Estimates, from a fitted model

ML-estimated static dielectric constant:
B₃O₁₀Sr₄Y (Cm, monoclinic) = 11
NaO₄SiSm = 11
Ba2NdO6Ta = 39
HoMgO₃ = 16
As₃Lu₂NO₁₂ = 9
Hf₀.₉Ge₀.₁PbO₃ = 90
Mo3SeS8 = 10
Hf₀.₉₈Tb₀.₀₂O₁.₉₄₃ = 19
S₈SnZr₃ = 22
Cs₂O₇SrV₂ = 10
Br₆Na₂Pd (Fm3̄m, cubic) = 8
NNb₂O₁₀ScV₂ = 20
Gd0.02Cr1.98FeS4 = 22
ZnTi0.6Hf0.4O3 = 30
FH₄NO₄ = 4.7
ErHHf₉O₂₆Ti₃ = 27
AlO₈Sr₄Ta = 17
Be₀.₃₄Mg₀.₆₆O = 9
Sr4YLa3O10 = 24
BaZrGe0.18Si2.82O9 = 8
La2Cr2PbO7 = 36
MnOsS₄ (I4₁md, tetragonal) = 16
B₄Ba₃O₁₂Pr₂ (Pna2₁, orthorhombic) = 13
BaCa₂O₈V₂ (R3̄, rhombohedral) = 14
ErLu6BiO12 = 20
FeGe₃PbTe₉ = 32
Al₄O₉Zn₃ = 9
Y₀.₂₅₈Al₀.₂₅Fe₂.₃₂₂O₄ = 21
BaGa₂Mg₂Sb₄ = 21
Br₂O₂W = 10
InH3Si3O6 = 5.7
F₈N₁₀ (P2₁/c, monoclinic) = 3.1